# Values estimated by a neural network for real and hypothetical materials

[ML-r²SCAN+rVV10] ZrS(001)/ZnO(10-10), coincidence cell 2 (remark: this method failed a lab check): work of separation = 0.98 J/m²
[ML-RPBE] Pd3Rh (Pm-3m), (310) surface: surface energy = 1.43 J/m²
[ML-r2SCAN meta-GGA] aluminium metaborate (P3m1): electronic permittivity = 2.59
[ML-r²SCAN+rVV10] AlB2-type YSi2(10-10)/In2Se3(10-10) (remark: this method failed a lab check): work of separation = 0.66 J/m²
[ML-r²SCAN+rVV10] W8NCl7O8 (R-3m): formation energy = -1.50 eV per atom
[ML-r²SCANh] Mg2Cd2SiGe3As8 (R3) (remark: without LO-TO splitting): highest zone-center phonon = 375 cm⁻¹
[ML-r2SCAN meta-GGA] CaAl2/c-BN(001) metal-semiconductor junction: interface energy = 3.10 J/m²
[ML-r2SCAN meta-GGA] Ge3BC (P3m1): shear modulus = 81 GPa